Surrogate-model predictions

Within ML-hybrid DFT (HSE06), Sn at the Al position complexed with W at the Al position in theta-alumina (remark: shallow levels aren't counted) is found to have a (2-/-) double acceptor level above the valence band of 6.23 eV.
Li at the Hf position complexed with Na at the Hf position in polar orthorhombic hafnium oxide [Pca2₁] was studied in ML-hybrid DFT (HSE06) (remark: shallow levels aren't counted), where its acceptor ionization energy (-/0) equals 1.05 eV.
Cl at the O position complexed with Nb at the Zr position in monoclinic zirconia was studied in ML-predicted hybrid DFT (HSE06) (remark: shallow levels aren't counted), where its (2+/4+) transition level above the valence band equals 0.39 eV.
B at the Si position complexed with interstitial N in 4H-silicon carbide was studied in ML-predicted hybrid DFT (HSE06) (remark: shallow levels aren't counted), where its (2-/-) double acceptor level above the valence band equals 2.83 eV.